Calculated results with some random noise added

At the approximate HSE06 level, a nearest-neighbor B_Si–Cᵢ pair in 4H-SiC shows a binding energy of the complex (isolated defects minus complex) for neutral defects of 4.94 eV.

According to approximate HSE06, a nearest-neighbor Sn_Si–Fᵢ pair in diamond cubic Si in Fd3̄m has a binding energy of the complex (isolated defects minus complex) for (Sn_Si-Fᵢ)⁻ formed from Sn_Si⁰ + Fᵢ⁻ of 0.38 eV.

According to approximate HSE06, Ge on Al's site next to Mg on Al's site in α-Al2O3 in R-3c has a binding energy of the complex (isolated defects minus complex) for (Ge_Al-Mg_Al)⁰ formed from Ge_Al⁺ + Mg_Al⁻ of 1.01 eV.

At the approximate HSE06 level, a nearest-neighbor Lu_Hf–Liᵢ pair in monoclinic HfO₂ in P2₁/c shows a binding energy of the complex (isolated defects minus complex) for (Lu_Hf-Liᵢ)⁺ formed from Lu_Hf⁰ + Liᵢ⁺ of -0.02 eV.

At the approximate HSE06 level, Ge on Y's site next to interstitial H in cubic Y2O3 in Ia-3 shows a binding energy of the complex (isolated defects minus complex) for (Ge_Y-Hᵢ)⁰ formed from Ge_Y⁺ + Hᵢ⁻ of 0.72 eV.

According to approximate HSE06, B on Ge's site next to S on Ge's site in diamond-cubic Ge in Fd-3m has a binding energy of the complex (isolated defects minus complex) for EF at the VBM of 0.19 eV.

At the approximate HSE06 level, Li on Zn's site next to a vacancy of Zn in zinc-blende ZnSe in F-43m (remark: Li_Zn–v_Zn can rearrange into a lower defect; the host may rearrange around v_Zn(+1)) shows a binding energy of the complex (isolated defects minus complex) for EF at the VBM of 0.32 eV.

According to approximate HSE06, a nearest-neighbor F_O–Zn_In pair in bixbyite In₂O₃ has a binding energy of the complex (isolated defects minus complex) for EF at midgap of 0.54 eV.

According to approximate HSE06, a nearest-neighbor Be_Ga–Fᵢ pair in wurtzite GaN (remark: Be_Ga–F_i can rearrange into a lower defect; F_i can rearrange into a lower defect) has a binding energy of the complex (isolated defects minus complex) for (Be_Ga-Fᵢ)⁻ formed from Be_Ga⁻ + Fᵢ⁰ of 1.36 eV.

According to approximate HSE06, a nearest-neighbor Hf_Ga–S_O pair in monoclinic Ga₂O₃ has a binding energy of the complex (isolated defects minus complex) for EF at midgap of -0.62 eV.

According to approximate HSE06, a nearest-neighbor Al_Si–Ga_Si pair in alpha-quartz SiO₂ in P3₂21 has a binding energy of the complex (isolated defects minus complex) for (Al_Si-Ga_Si)⁰ formed from Al_Si⁰ + Ga_Si⁰ of 0.72 eV.

At the approximate HSE06 level, Al on Sc's site next to Zr on Sc's site in cubic Sc2O3 in Ia-3 shows a binding energy of the complex (isolated defects minus complex) for EF at midgap of 0.15 eV.

According to approximate HSE06, P on Ge's site next to a vacancy of O in alpha-quartz GeO2 in P3121 (remark: P_Ge–v_O(0) is lower with its parts further apart) has a binding energy of the complex (isolated defects minus complex) for (P_Ge-Va_O)⁰ formed from P_Ge⁺ + Va_O⁰ + e⁻ of -0.33 eV.

According to approximate HSE06, a vacancy of N next to interstitial H in β-Si3N4 in P63/m has a binding energy of the complex (isolated defects minus complex) for (Va_N-Hᵢ)³⁻ formed from Va_N²⁻ + Hᵢ⁻ of -0.06 eV.

According to approximate HSE06, a nearest-neighbor Hᵢ–Hᵢ pair in monoclinic ordered Hf₀.₅Zr₀.₅O₂ in Pc (long-range-ordered alloy) has a binding energy of the complex (isolated defects minus complex) for (Hᵢ-Hᵢ)²⁺ formed from Hᵢ⁺ + Hᵢ⁺ of -0.13 eV.

According to approximate HSE06, a nearest-neighbor N_C–Si_C pair in cubic diamond (C) has a binding energy of the complex (isolated defects minus complex) for EF at midgap of 1.23 eV.